Surrogate-model predictions

Q: What does surrogate r2SCAN+rVV10 give for P-6m2 WN(10-12) on P-6m2 MoC(10-10)?
A: The interface separation energy is 6.87 J/m^2.

Task: estimate the surrogate r2SCAN+rVV10 result for the cubic LaH2(111)/hexagonal Ho(0001) interface.
Answer: interface separation energy 1.78 J/m^2

Task: estimate the surrogate r2SCAN+rVV10 result for P42/mbc SeO2(100) on C2/m As2Te3(100).
Answer: interface separation energy 0.21 J/m^2

Task: estimate the surrogate r2SCAN+rVV10 result for Cmcm ScSi(010) on I4/mmm Sr2ZnN2(001) (remark: this method failed a lab check: work of separation).
Answer: interface separation energy 2.61 J/m^2

Q: What does surrogate r2SCAN+rVV10 give for the β-Mn-type Mo3Al2C(100)/bcc Li(110) interface?
A: The interface separation energy is 2.42 J/m^2.

Task: estimate the surrogate r2SCAN+rVV10 result for the tetragonal YSi2(001)/cubic CaS(100) interface (remark: this method failed a lab check: work of separation).
Answer: interface separation energy 0.7 J/m^2

Task: estimate the surrogate r2SCAN+rVV10 result for the cubic Ta3Al2C(110)/monoclinic Nb2Se3(10-1) interface.
Answer: interface separation energy 1.92 J/m^2

Task: estimate the surrogate r2SCAN+rVV10 result for Fm-3m LuS(100) on Fm-3m Mg2Sn(110) (remark: this method failed a lab check: work of separation).
Answer: interface separation energy 0.89 J/m^2